{"compound": "Al2O3", "space_group": "C2/m, No. 12", "system": "platinum-on-aluminum substitution (PtAl)", "method": "ML-DFT-HSE06", "remark": "further charges may be stable", "transition level ε(0/+1) measured from the VBM [eV]": 2.91}
{"compound": "GaAlTeS", "space_group": "P63mc", "system": "interstitial Al", "method": "ML-r²SCAN with HSE06 band edges", "remark": "further charges may be stable", "transition level ε(0/+1) measured from the VBM [eV]": 1.30}
{"compound": "Bi2MgBa2", "space_group": "Cmc21, No. 36", "system": "vacancy on the bismuth sublattice (VBi)", "method": "ML-DD-RSH-CAM", "remark": "further charges may be stable", "transition level ε(0/+1) measured from the VBM [eV]": 1.01}
{"compound": "BaGaBO3F2", "space_group": "P63/m, No. 176", "system": "silicon-on-gallium substitution (SiGa)", "method": "ML-r²SCAN with HSE06 band edges", "remark": "further charges may be stable", "transition level ε(0/+1) measured from the VBM [eV]": 6.29}
{"compound": "GaCd2AgSe4", "space_group": "I-42m, No. 121", "system": "indium-on-cadmium substitution (InCd)", "method": "ML-DFT-HSE06", "remark": "further charges may be stable", "transition level ε(0/+1) measured from the VBM [eV]": 1.44}
{"compound": "Na2GeO3", "space_group": "P212121, No. 19", "system": "arsenic-on-germanium substitution (AsGe)", "method": "ML-DFT-HSE06", "remark": "further charges may be stable", "transition level ε(0/+1) measured from the VBM [eV]": 3.52}
{"compound": "CuBa2C6O6N6", "space_group": "R-3, No. 148", "system": "vacancy on the oxygen sublattice (VO)", "method": "ML-DD-RSH-CAM", "remark": "further charges may be stable", "transition level ε(0/+1) measured from the VBM [eV]": 2.90}
{"compound": "Ga2Si2O7", "space_group": "P21/c", "system": "V on Ga's site", "method": "ML-r²SCAN with HSE06 band edges", "remark": "further charges may be stable", "transition level ε(0/+1) measured from the VBM [eV]": 2.79}
{"compound": "SrGa2Ge2O8", "space_group": "P21/c", "system": "Co on Ga's site", "method": "ML-r²SCAN with HSE06 band edges", "remark": "further charges may be stable", "transition level ε(0/+1) measured from the VBM [eV]": 1.64}
{"compound": "Fe2ZnSiAs4", "space_group": "I-42m, No. 121", "system": "antisite iron on the zinc sublattice (FeZn)", "method": "ML-DFT-HSE06", "remark": "further charges may be stable", "transition level ε(0/+1) measured from the VBM [eV]": 0.17}
{"compound": "Bi2TbO4Br", "space_group": "P4/mmm, No. 123", "system": "silicon-on-bismuth substitution (SiBi)", "method": "ML-DD-RSH-CAM", "remark": "further charges may be stable; 4f levels left out", "transition level ε(0/+1) measured from the VBM [eV]": 2.68}
{"compound": "SrSiTeO6", "space_group": "P-6c2", "system": "Te on Si's site", "method": "ML-r²SCAN with HSE06 band edges", "remark": "further charges may be stable", "transition level ε(0/+1) measured from the VBM [eV]": 2.98}
{"compound": "SrV3O7", "space_group": "Pmmn", "system": "interstitial O", "method": "ML-r²SCAN with HSE06 band edges", "remark": "further charges may be stable", "transition level ε(0/+1) measured from the VBM [eV]": 0.95}
{"compound": "Ag2ThP2", "space_group": "P-3m1, No. 164", "system": "vacancy on the phosphorus sublattice (VP)", "method": "ML-DD-RSH-CAM", "remark": "further charges may be stable", "transition level ε(0/+1) measured from the VBM [eV]": 1.00}
{"compound": "BaZrN2", "space_group": "P4/nmm", "system": "Nd on Ba's site", "method": "ML-r²SCAN with HSE06 band edges", "remark": "further charges may be stable; 4f levels left out", "transition level ε(0/+1) measured from the VBM [eV]": 2.09}
{"compound": "Mo2ZrO8", "space_group": "P-31c, No. 163", "system": "vacancy on the oxygen sublattice (VO)", "method": "ML-DD-RSH-CAM", "remark": "further charges may be stable", "transition level ε(0/+1) measured from the VBM [eV]": 5.20}
{"compound": "ZrCaO3", "space_group": "Pnma, No. 62", "system": "chlorine-on-oxygen substitution (ClO)", "method": "ML-DFT-HSE06", "remark": "further charges may be stable", "transition level ε(0/+1) measured from the VBM [eV]": 5.54}
{"compound": "Rb6MgO4", "space_group": "P63mc", "system": "interstitial O", "method": "ML-r²SCAN with HSE06 band edges", "remark": "further charges may be stable", "transition level ε(0/+1) measured from the VBM [eV]": 0.45}
{"compound": "Au3InO6", "space_group": "P-1", "system": "Au on In's site", "method": "ML-DFT-HSE06", "remark": "further charges may be stable", "transition level ε(0/+1) measured from the VBM [eV]": 0.57}
{"compound": "Rh2ZnO4", "space_group": "Fd-3m, No. 227", "system": "chlorine-on-oxygen substitution (ClO)", "method": "ML-r²SCAN with HSE06 band edges", "remark": "further charges may be stable", "transition level ε(0/+1) measured from the VBM [eV]": 2.36}
{"compound": "GeIrSe", "space_group": "P21, No. 4", "system": "oxygen-on-selenium substitution (OSe)", "method": "ML-r²SCAN with HSE06 band edges", "remark": "further charges may be stable", "transition level ε(0/+1) measured from the VBM [eV]": 0.17}
{"compound": "Li6NBr3", "space_group": "Ibca, No. 73", "system": "carbon-on-nitrogen substitution (CN)", "method": "ML-r²SCAN with HSE06 band edges", "remark": "further charges may be stable", "transition level ε(0/+1) measured from the VBM [eV]": 1.29}
{"compound": "NpIn3Na4S8", "space_group": "P2, No. 3", "system": "antisite indium on the sodium sublattice (InNa)", "method": "ML-r²SCAN with HSE06 band edges", "remark": "further charges may be stable", "transition level ε(0/+1) measured from the VBM [eV]": 1.38}
{"compound": "SrSe", "space_group": "Fm-3m, No. 225", "system": "sulfur-on-selenium substitution (SSe)", "method": "ML-r²SCAN+rVV10 with HSE06 band edges", "remark": "further charges may be stable", "transition level ε(0/+1) measured from the VBM [eV]": 0.01}